formula	symmetry	case	functional	remark	result
Dy3CuGeSe7	P63, #173	substitutional Co impurity at the Cu site, optimal growth conditions for forming the defect	ML-r2SCAN with HSE06 band edges	further charges may be stable	E_form (E_F at midgap) 0.65 eV
LuMg(100)/SnO2(110) stack	-	-	ML-r2SCAN+rVV10	this method failed a lab check	work of interfacial separation 4.82 J m⁻²
Ca2NiPt4Sn3	P-4m2, #115	-	ML-r2SCAN	-	plasma frequency 3.55 eV
Co/AlGaSb2(001) stack	-	-	ML-r2SCAN	-	interface energy 1.56 J m⁻²